Output of a DFT surrogate for materials that may not exist (not calculations)

Calculations on a neutral Al vacancy in TaAl (Pm-3m) (Al-rich) with ML-r²SCAN yield a defect formation energy of 1.4 eV.
With ML-r²SCAN, we obtain for neutral V_Ru in tetragonal SrRu2Ge2 (No. 139) (Ru-rich conditions) a defect formation energy of 1.3 eV.
Calculations on neutral V_Si in hexagonal Ho3Ag2Si3 (No. 190) (Si-rich conditions) with ML-r²SCAN yield a defect formation energy of 2.1 eV.
Calculations on neutral V_Ba in monoclinic BaCaTiO4 (No. 11) (Ba-rich conditions) with ML-r²SCAN yield a defect formation energy of 9.9 eV.